BaSr2GaN3 [C2/c]; ML-r²SCAN+rVV10; hole effective mass: 1.66 m0
Sm3ScO6 [Cmc21]; ML-r2SCAN; hole effective mass: 2.71 m0
AlF3 [C2/m]; ML-r2SCAN; hole effective mass: 7.6 m0
LiSr4Ga2B8O18Br3 [P42nm]; ML-r2SCAN; hole effective mass: 2.08 m0